crystal; space group; method; shear modulus [GPa]
InRhS₃; Pnma; ML-r2SCAN; 23
Rh₆IrO₁₂; P1̄; ML-r2SCAN; 103
Ba₃In₃Ga₂Ge₄As₁₁; P2₁/m; ML-r2SCAN; 31
Mg₆Pt₅; P3̄1c; ML-r2SCAN; 44
Nb₂Be; I4/mcm; ML-r2SCAN; 88
Ra₃Sr₂Mg₄Nb₃N₃; P4/mmm; ML-r2SCAN; 23
C6H6AgBF4N4; Pc; ML-r²SCAN+rVV10; 7
Ca₂IrPdP₂; Pmc2₁; ML-r2SCAN; 44